# Output of a DFT surrogate for possibly hypothetical materials (not simulated directly)

Calculations on SrZn₂Tc₂TePtO₁₂ (P312) (absolute temperature 300 K) with ML-r²SCAN yield a tunnelling contribution as a percentage of thermal conductivity of 14.8.
Calculations on MgB9C (R-3m) with ML-r²SCAN yield a vibrational Helmholtz energy A_vib at 298 K of 121 meV per atom.